Within ML-r2SCAN, Tm₂OsSi₆ (P1̄, no. 2) is found to have a bulk modulus of 119 GPa.
Within ML-r2SCAN+U, MnRh₂IrO₈ (P2/m, no. 10) is found to have a universal anisotropy index A^U of 2.0.
Tb₂Sc₂Ti₂Sb₂O₁₅ (P1, no. 1) was studied in ML-r2SCAN, where its max. energy harvesting FoM equals 1.8 GPa.
Within ML-r2SCAN, Y3CoZn5 (P-62m) is found to have a ratio of bulk to shear moduli (K/G) of 2.3.
GaAs₃O₆ (Cmc2₁, no. 36) was studied in ML-r2SCAN+U, where its magnetization M equals 0.00 μB per atom.
Within ML-r2SCAN+U shifted to the HSE06 gap, MgCd2NpO6 (Pmmm) is found to have an ideal solar cell efficiency η (thickness L = 0.5 μm, direct absorption) of 0 %.
Within ML-r2SCAN+rVV10, In₂Ga₃Br₁₅ (P4̄, no. 81) is found to have a vibrational free energy F_vib at T = 200 K of -18 meV atom⁻¹.
Ba₂YTaTe₆ (Fm3̄m, no. 225) was studied in ML-r2SCAN, where its stiffness matrix element C11 equals 95 GPa.
MnAu₂ (I4/mmm, no. 139) was studied in ML-r2SCAN, where its root-mean-square Fermi velocity equals 10 ×10⁵ m/s.
calcium indium sulfide (Fddd, no. 70) was studied in ML-r2SCAN, where its position of the strongest infrared absorption band equals 219 cm⁻¹.
Zn₂Co₃ (Fdd2, no. 43) was studied in ML-r2SCAN, where its absorptive part of the interband relative permittivity at 1.25 eV equals 34.
I4/mcm Mo5Si3(101) on Cmcm PtB(010) was studied in ML-r2SCAN+rVV10, where its interfacial contact potential equals -0.7 eV.